crystal  space group  theory  result
C22H12Cl2N2O  P-1  ML-r2SCAN+rVV10  characteristic Debye temperature Θ 284 K
Nb$_{3}$SeI$_{3}$BrCl$_{3}$  P$\bar{1}$  ML-r2SCAN+rVV10  ΔE to next CB 0.48 eV